Machine-learning estimates for real and hypothetical materials (not simulated directly):

ZrRh3/CdTe (110) by ML-r2SCAN => interface energy 0.71 J/m²
Rh4SeC2 (R-3m, no. 166) by ML-r2SCAN => bulk modulus 210 GPa
magnesium tin telluride MgSnTe2 (I-42d, no. 122) by ML-r2SCAN => mean linear thermal expansion at 300 K 6.8 ppm/K
SrTe (100) deposited on BeO2H2 (001), lattice match 2 by ML-r²SCAN+rVV10 with HSE06 band edges => valence offset (film less substrate) 4.15 eV
Mg2RuPt9 intermetallic (P4/mmm, no. 123), (112) facet by ML-r2SCAN => surface energy 1.80 J/m²
Ni8Al2Sn (C2/m) by ML-r2SCAN => plasma frequency 4.25 eV
RuO2 (101) deposited on CuGaTe2 (110) by ML-r²SCAN+rVV10 with HSE06 band edges (remark: this method failed a lab check) => electron barrier 0.88 eV
vanadium iron platinum selenide VFe4PtSe6 (R-3m, no. 166), (0001) facet by an ML model of the study of adsorption in HSE06 (starting from r²SCAN's structures) => adsorption energy of N by HSE06 1.34 eV
potassium indium arsenide K3In13As10 (R3m, no. 160), 300 K by ML-r2SCAN => isotopically pure lattice thermal conductivity 1.38 W/(m K)
vanadium bismuth molybdenum oxide V5Bi3Mo2O23 (R-3, no. 148) by ML-HSE06+D3 => estimated band gap 3.52 eV
MgScZrN3 (R3m), (11-20) surface by ML-r2SCAN => ionization energy 4.17 eV
Ta2N2Zr (I4/mmm) by ML-r2SCAN => estimated band gap 0.00 eV
cerium zirconium oxide CeZr11O24 (P1, no. 1), (101) facet by ML-r2SCAN => ionization energy 6.79 eV
SrBeSbH (P3m1, no. 156) by ML-HSE06 with spin-orbit coupling where it matters, averaged at 300 K, over all directions => mean hole mass in HSE06 0.38 mₑ
Sc6IrZn5 intermetallic (Cmmm, no. 65), neutral zinc vacancy (V_Zn), in the zinc-rich limit by ML-r2SCAN => formation energy 1.52 eV
Pd(AlF4)F (P4/n) by ML-r2SCAN => bulk modulus 68 GPa
SrTc2O6 (Pnma), (201) surface by ML-r2SCAN => work function 4.44 eV
Hg0.6875Mg0.3125Se–In0.25Al0.75As0.375Sb0.625 heterointerface, coherently strained to (110)-oriented InAs by ML-HSE06 + SOC (remark: this method failed a lab check) => hole barrier from the first layer into the second -0.74 eV
amorphous SiO2/HfO2 interface modified by an oxide layer of 75 at.% Cs and 25 at.% Ga on a cation basis by ML-r2SCAN (remark: a learned potential made the glass; this method failed a lab check; the HfO2 is largely crystalline) => threshold shift -1.750 V
ordered W0.5Mo0.5N2 (P-6m2, no. 187), temperature: 300 by ML-r2SCAN => mean lattice thermal conductivity with one isotope of each element at 300 K by the Boltzmann equation in r2SCAN 186 W/(m K)
Sc2Ta11NbRu14 (P2/m) by ML-r2SCAN => bulk modulus 248 GPa
Ni3Hg intermetallic (Pm-3n, no. 223), (310) facet by ML-r2SCAN => surface energy 1.35 J/m²
palladium hafnium sulfide PdHf4S8 (P63/mmc, no. 194), (0001) facet by ML-r2SCAN => work function 5.06 eV
Ti18W8.5Zr4O69.5 glass by ML-r²SCAN+rVV10 (remark: a learned potential made the glass) => density 4.94 g/cm³